Estimates for ideal, clean interfaces

Tl(0001) on Co2Si-type Ni₂Si(101) was studied in ML-predicted r²SCAN+rVV10 (remark: this method has passed no lab check, and failed one on pairs that react), where its interfacial work of separation equals 1.7 J/m2. Ti(101̄0)/SnO₂(110) was studied in ML-predicted r²SCAN+rVV10 (remark: this method failed a lab check: work of separation), where its interfacial work of separation equals 4.9 J/m2.